Machine-learning estimates for real and hypothetical materials (not simulated directly).

Calculations on NiZn on AlGaAs2(001) with ML-r2SCAN with HSE06 band edges (remark: this method failed a lab check) yield a Schottky barrier Φ_p of 0.8 eV.
Calculations on Ba7B30 (P4/mmm) with ML-r2SCAN yield a R at λ = 650 nm of 26 %.